Neural-network predictions for possibly hypothetical materials (not first-principles results).

ML-r²SCAN run on ZrTi3Mn2Co2Sb4 (space group #174) finished: bare intraband plasma frequency ħω_p = 1.89 eV
ML-r²SCAN run on InAuRh (space group Pnma) finished: bare intraband plasma frequency ħω_p = 4.52 eV
ML-r²SCAN run on Mg3CuSn4Ir3Rh5 (space group P2/m) finished: bare intraband plasma frequency ħω_p = 3.86 eV
ML-r²SCAN run on PmPd4Hg (space group #216) finished: bare intraband plasma frequency ħω_p = 3.98 eV
ML-r²SCAN run on AlZn2CuAg (space group #11) finished: bare intraband plasma frequency ħω_p = 6.39 eV
ML-r²SCAN run on Zr3Ir2Zn4 (space group #12) finished: bare intraband plasma frequency ħω_p = 3.58 eV
ML-r²SCAN run on BaMg3Au (space group #221) finished: bare intraband plasma frequency ħω_p = 3.40 eV
ML-r²SCAN run on Nb18V22AgIrRu (space group #8) finished: bare intraband plasma frequency ħω_p = 3.76 eV
ML-r²SCAN run on Ta2RhBe (space group #123) finished: bare intraband plasma frequency ħω_p = 5.70 eV
ML-r²SCAN run on Sc3Au2Zn4 (space group #12) finished: bare intraband plasma frequency ħω_p = 4.39 eV
ML-r²SCAN run on La5CoAl2 (space group #55) finished: bare intraband plasma frequency ħω_p = 2.15 eV
ML-r²SCAN run on Mn5Ni4P4 (space group #87) finished: bare intraband plasma frequency ħω_p = 2.30 eV
ML-r2SCAN+rVV10 run on La6AsSe5 (space group #12) finished: bare intraband plasma frequency ħω_p = 4.54 eV
ML-r²SCAN run on LiNbPdSn (space group #216) finished: bare intraband plasma frequency ħω_p = 1.80 eV
ML-r²SCAN run on CaZn6Al2 (space group #123) finished: bare intraband plasma frequency ħω_p = 6.66 eV
ML-r²SCAN run on ScRh2Al3 (space group Cmcm) finished: bare intraband plasma frequency ħω_p = 4.43 eV
ML-r2SCAN+rVV10 run on Pt2IrS6 (space group #12) finished: bare intraband plasma frequency ħω_p = 2.04 eV
ML-r²SCAN run on FeCoIr2 (space group #119) finished: bare intraband plasma frequency ħω_p = 4.67 eV
ML-r²SCAN run on LaTaN2 (space group #166) finished: bare intraband plasma frequency ħω_p = 5.43 eV
ML-r²SCAN run on Ba2La12MgSn6 (space group #140) finished: bare intraband plasma frequency ħω_p = 1.67 eV
ML-r²SCAN run on V4CoRu3 (space group #47) finished: bare intraband plasma frequency ħω_p = 4.19 eV
ML-r²SCAN run on AgAuZnNi (space group #99) finished: bare intraband plasma frequency ħω_p = 6.62 eV
ML-r²SCAN run on Ca7Ga2Co2SbRh2 (space group #8) finished: bare intraband plasma frequency ħω_p = 2.04 eV
ML-r²SCAN run on Y35Mg30TcRh7 (space group #166) finished: bare intraband plasma frequency ħω_p = 2.01 eV
ML-r²SCAN run on Er4AlZnIn2 (space group #164) finished: bare intraband plasma frequency ħω_p = 3.22 eV
ML-r²SCAN run on Ta2Cu11As24Ir9Pt2 (space group #186) finished: bare intraband plasma frequency ħω_p = 2.25 eV
ML-r²SCAN run on HfPtMoAu (space group #99) finished: bare intraband plasma frequency ħω_p = 3.73 eV
ML-r²SCAN run on Cr3InO (space group #63) finished: bare intraband plasma frequency ħω_p = 2.48 eV
ML-r²SCAN run on CaCu2Ge (space group P63/mmc) finished: bare intraband plasma frequency ħω_p = 5.29 eV
ML-r²SCAN run on Sc4SiGePt7 (space group Pmma) finished: bare intraband plasma frequency ħω_p = 3.12 eV
ML-r²SCAN run on K3Mn2GaSi3C12 (space group #160) finished: bare intraband plasma frequency ħω_p = 1.55 eV
ML-r²SCAN run on GaIn (space group #129) finished: bare intraband plasma frequency ħω_p = 9.08 eV